Machine-learning estimates, not calculations

- monoclinic gallium(III) oxide, pair made of substitutional C on the Ga site and substitutional Si on the Ga site: estimated HSE06 (remark: shallow levels aren't counted) Ec − ε(+2/0) 0.11 eV
- w-aluminum nitride, pair made of substitutional Nb on the Al site and substitutional Ti on the Al site: ML-predicted HSE06 (remark: shallow levels aren't counted) Ec − ε(+2/+1) 2.81 eV